Estimates for ideal, clean interfaces

Compound & Method & Remark & Interfacial work of separation [J m-2] \\
\hline
Fm-3m sodium oxide (111) with a P6/mmm YCu5(10-10) overlayer & ML-estimated r2SCAN+rVV10 & this method failed a lab check: work of separation & 1 \\
I-42d CaGeN2(100) with a Pm-3m ErMg(100) overlayer & ML-estimated r2SCAN+rVV10 & this method failed a lab check: work of separation & 3.06 \\
Pna21 bismuth indate (100) with a Cmcm CaAg(001) overlayer & ML-estimated r2SCAN+rVV10 & this method failed a lab check: work of separation & 2.09 \\
F-43m gallium arsenide (100) with a Pnma zirconium monogermanide (110) overlayer & ML-estimated r2SCAN+rVV10 & this method failed a lab check: work of separation & 1.61 \\
P-6m2 molybdenum phosphide (0001) with a Pm-3m TmIn3(111) overlayer & ML-estimated r2SCAN+rVV10 & - & 3.62 \\
P42/nmc ZrO2(100) on Fm-3m CaS(100) & ML-estimated r2SCAN+rVV10 & - & 0.75 \\
P4/mmm MnIr(110) with a P6/mmm LaCu2(10-10) overlayer & ML-estimated r2SCAN+rVV10 & - & 3.45 \\
P63/mmc Ti2AlN(10-10) with a P63/mmc Nb2AlC(10-10) overlayer & ML-estimated r2SCAN+rVV10 & - & 4.5 \\
P21/c LaTaO4(100) on Pnma CaSnO3(001) & ML-estimated r2SCAN+rVV10 & - & 1.48 \\
Fm-3m rubidium hexachlorostannate (100) with a Cmcm zirconium disilicide (001) overlayer & ML-estimated r2SCAN+rVV10 & this method failed a lab check: work of separation & 0.45 \\
P6/mmm ZrB2(10-11) on Pm-3m HoTl(111) & ML-estimated r2SCAN+rVV10 & - & 2.55 \\
film of Al3Sc(111) on titanium monosilicide (110) (FeB structure) & ML-estimated r2SCAN+rVV10 & this method has passed no lab check, and failed one on pairs that react & 2.29 \\
I41/amd Sn(110) on R-3c Ti2O3(11-20) & ML-estimated r2SCAN+rVV10 & - & 0.95 \\
I4/mcm thallium indium ditelluride (110) with a Pna21 bismuth indate (100) overlayer & ML-estimated r2SCAN+rVV10 & - & 0.85 \\
I4/mcm Ta2Ni(110) with a P63/mmc beryllium(10-11) overlayer & ML-estimated r2SCAN+rVV10 & - & 4.65 \\
Fm-3m titanium nitride (100) with a Pm-3m ruthenium aluminide (110) overlayer & ML-estimated r2SCAN+rVV10 & - & 2.75 \\
Fm-3m sodium selenide (110) with a P6/mmm NbAu2(10-11) overlayer & ML-estimated r2SCAN+rVV10 & this method failed a lab check: work of separation & 1.19 \\
P4/mmm BaNb4O6(100) on Pm-3m NdCd(100) & ML-estimated r2SCAN+rVV10 & - & 2.64 \\
I41/amd tin(101) with a Cmcm titanium disilicide (010) overlayer & ML-estimated r2SCAN+rVV10 & - & 2.01 \\
P42/nmc Nb4O5(100) with a R-3c nickel carbide (01-12) overlayer & ML-estimated r2SCAN+rVV10 & - & 3.74 \\
Fm-3m platinum(110) with a Pnma molybdenum digermanide (001) overlayer & ML-estimated r2SCAN+rVV10 & - & 4.23 \\
Fm-3m lutetium nitride (100) with a P-3m1 platinum ditelluride (0001) overlayer & ML-estimated r2SCAN+rVV10 & this method failed a lab check: work of separation & 0.84 \\
Fd-3m HfMo2(100) on I4/m Zr5Te4(110) & ML-estimated r2SCAN+rVV10 & - & 2.25 \\
film of zirconium(0001) on Ta-ended ditantalum nitride (0001) (ε-Fe2N structure) & ML-estimated r2SCAN+rVV10 & this method has passed no lab check, and failed one on pairs that react & 4.51 \\
Fm-3m Al(100) on P21/m NbSe3(001) & ML-estimated r2SCAN+rVV10 & - & 0.91 \\
C2/m Nb6C5(11-1) with a Fm-3m rhodium(111) overlayer & ML-estimated r2SCAN+rVV10 & - & 4.19 \\
film of CuPd(110) on dititanium nitride (111) (anti-rutile structure) & ML-estimated r2SCAN+rVV10 & this method has passed no lab check, and failed one on pairs that react & 3.31 \\
film of lead(001) on alumina(0001) (corundum structure) & ML-estimated r2SCAN+rVV10 & this method failed a lab check: a work of adhesion's change between two substrates & 0.55 \\
Fm-3m potassium chloride (110) with a P4/mbm Hf3Ge2(110) overlayer & ML-estimated r2SCAN+rVV10 & this method failed a lab check: work of separation & 0.61 \\
P4/mmm BaNb7O9(001) with an I-43d yttrium sesquicarbide (100) overlayer & ML-estimated r2SCAN+rVV10 & - & 1.7 \\
Im-3m Ta(111) on P63/mmc ScTe(10-10) & ML-estimated r2SCAN+rVV10 & - & 1.85 \\
I41/amd terbium vanadate (110) with a Pnma Pt2Ge3(100) overlayer & ML-estimated r2SCAN+rVV10 & this method failed a lab check: work of separation & 1.04 \\